Surrogate-model predictions

ML-estimated HSE06 predicts that one Cu atom in an interstitial position next to an interstitial H atom in monoclinic HfO2 (remark: shallow levels aren't counted) has an energy of the +3/+2 transition above the valence band top of 2.06 eV.

estimated HSE06 predicts that an Y_Al substitution beside a magnesium atom occupying an aluminum site in theta-Al2O3 in C2/m (remark: shallow levels aren't counted) has a transition level above valence band (0/-1) of 0.89 eV.

ML-estimated HSE06 gives a complex of In on the Zr site and Zn substituting for Zr in Hf0.5Zr0.5O2 in hafnia's polar orthorhombic form, with Hf and Zr in alternate (001) planes (remark: shallow levels aren't counted) a thermodynamic charge transition level (+1/0) from the valence band of 0.57 eV.

ML-HSE06 gives a N_i interstitial beside Be replacing a B atom in zinc-blende BAs (remark: shallow levels aren't counted) a transition level above valence band (-1/-2) of 1.45 eV.

surrogate HSE06 predicts that Ga substituting for Ge next to a Mn atom at an interstitial site in rutile GeO2 (remark: shallow levels aren't counted) has a ε(+3/+2) referenced to the valence band edge of 0.89 eV.

surrogate HSE06 predicts that the C interstitial directly beside one Nb atom in place of a host Ga atom in wurtzite GaN in P63mc (remark: shallow levels aren't counted) has a (+2/+1) level measured from the valence band maximum of 1.59 eV.

ML-predicted HSE06 predicts that Fe occupying one Ti site next to an extra Cu atom between lattice sites in anatase TiO2 in I41/amd (remark: shallow levels aren't counted) has a transition level above valence band (+3/+2) of 0.83 eV.